Q: What does ML-HSE give for a lanthanum atom occupying a calcium lattice site in Ca2Li3RaSb3 (space group Pmmm) (remark: further charges may be stable)?
A: The (1+/0) charge transition level above the VBM is 0.75 eV.

Q: What does ML-HSE give for F6RhSn (space group P-1)?
A: The optical permittivity ε_opt is 2.60.

Task: estimate the ML-HSE06 + spin-orbit coupling result for the interface of InGaAs (In content 12.5%) with In0.1875Al0.8125As0.6875Sb0.3125 on InP(001) (remark: this method failed a lab check).
Answer: conduction-band edge of In0.1875Al0.8125As0.6875Sb0.3125 above that of In0.125Ga0.875As 0.81 eV

Task: estimate the ML-r2SCAN with HSE06 band edges result for O vacancy in Cs2Sc4O7 (space group C2/m) (remark: further charges may be stable).
Answer: (1+/0) charge transition level above the VBM 4.09 eV

Q: What does ML-HSE06 + spin-orbit coupling give for the interface of In0.8125Ga0.1875As0.875Sb0.125 with ZnTe on InP(110) (remark: this method failed a lab check)?
A: The valence-band edge of In0.8125Ga0.1875As0.875Sb0.125 above that of ZnTe is 0.24 eV.

Q: What does ML-r²SCAN give for Au3La2Pd2 (space group C2/m)?
A: The plasma frequency ωp is 3.66 eV.

Q: What does ML-r²SCAN give for RbSiBO4 (space group I-4) (remark: without LO-TO splitting)?
A: The maximum zone-center phonon frequency (no LO-TO splitting) is 1116 cm-1.

Task: estimate the ML-r²SCAN result for Ir3Ni7 (space group C2/m).
Answer: bulk modulus B 251 GPa

Q: What does ML-r2SCAN+rVV10 give for Na2Ba3I8 (space group C2/m)?
A: The shear modulus is 4.08 GPa.

Task: estimate the ML-r²SCAN result for AgPdTa3 (space group I4mm).
Answer: bulk modulus B 190 GPa

Q: What does ML-r2SCAN+rVV10 with HSE06 band edges give for the Ga (010)/Si2N2O (110) (sinoite structure) interface?
A: The ΦBn is 4.02 eV.

Task: estimate the ML-r²SCAN result for AuFe2GaZn2Zr2 (space group R3m).
Answer: bulk modulus B 123 GPa

Task: estimate the ML-r²SCAN result for Al2Ba2Ga3In (space group Fmm2).
Answer: predicted bandgap 0.00 eV

Task: estimate the ML-r²SCAN result for FrK2O2Pt (space group Pnnm).
Answer: effective mass of a hole (m*h) 11.7 m0

Task: estimate the ML-r2SCAN+rVV10 result for the Ru (10-11)/PbI2 monolayer junction.
Answer: unrelaxed work of separation W_sep 1.14 J/m2

Task: estimate the ML-r2SCAN+rVV10 result for the VS2/WSe2 monolayer junction.
Answer: unrelaxed work of separation W_sep 0.35 J/m2

Q: What does ML-r²SCAN give for a-SiO2/a-HfO2 (oxide layer: 50% Ag + 50% Rb) (remark: a learned potential made the glass; this method failed a lab check; the HfO2 is largely crystalline)?
A: The ΔVth is -1.546 V.

Q: What does ML-r²SCAN give for MoPtTi (space group Imm2)?
A: The plasma frequency ωp is 4.54 eV.

Task: estimate the ML-r²SCAN result for the neutral palladium vacancy in HfPdRh2 (space group I4/mmm) (Pd-rich limit).
Answer: defect formation energy 1.98 eV

Task: estimate the ML-r2SCAN+D3 result for Ge17Si9Te40Se34 glass (remark: a learned potential made the glass).
Answer: energy of formation (E_form) -0.09 eV per atom

Q: What does ML-r²SCAN give for a dilute S solute in Hf (space group P63/mmc)?
A: The solution energy relative to the elemental solute is -0.46 eV.

Task: estimate the ML-r²SCAN result for largely disordered Hf3Pd on amorphous Al2O3 with 2 O/nm² between them (remark: a learned potential made the glass).
Answer: unrelaxed work of separation 3.71 J/m2

Task: estimate the ML-r2SCAN+rVV10 result for the Bi (0001)/ZrN (001) (rock salt structure) interface (remark: this method failed a lab check).
Answer: reversible work per unit area to separate the interface into two free surfaces 1.01 J/m2

Q: What does ML-r²SCAN give for Pd2PtV (space group P21/m)?
A: The electrical resistivity at 300 K is 34.6 μΩ·cm.

Task: estimate the ML-r2SCAN with HSE06 band edges result for TaCr2 on Ge(110) (remark: this method failed a lab check).
Answer: ΦBn 0.55 eV

Q: What does ML-r²SCAN give for Ac2Ba5Ga2O15Te2 (space group Cc) (remark: without LO-TO splitting)?
A: The maximum zone-center phonon frequency (no LO-TO splitting) is 743 cm-1.

Q: What does ML-r²SCAN give for a neutral Ca vacancy in CaTi2Si2 (space group P4/mbm) (Ca-rich)?
A: The defect formation energy is 2.19 eV.

Task: estimate the ML-r²SCAN result for Cl2N2O4PdRb2 (space group P321).
Answer: total (electronic + ionic) dielectric constant 5.66

Q: What does ML-r2SCAN+rVV10 with HSE06 band edges give for monolayer Bi2Te3 on Fe(110) (remark: this method failed a lab check)?
A: The ΦBn is -0.71 eV.

Q: What does ML-r²SCAN give for a film of CdCo on Al2O3 (remark: a learned potential made the glass)?
A: The unrelaxed work of separation is 0.48 J/m2.

Task: estimate the ML-HSE06 + spin-orbit coupling result for the interface of AlPSb (Sb content 75%) with MgS on InAs(001) (remark: this method failed a lab check).
Answer: conduction-band edge of MgS above that of AlP0.25Sb0.75 0.12 eV

Task: estimate the ML-r²SCAN result for the (100) surface of GdPtGa6 (space group P4/mmm).
Answer: surface energy γ 0.95 J/m2